Task: estimate the ML-r2SCAN+rVV10 result for Si3H10C14S9 (P-1).
Answer: effective mass of electrons 3.6 m₀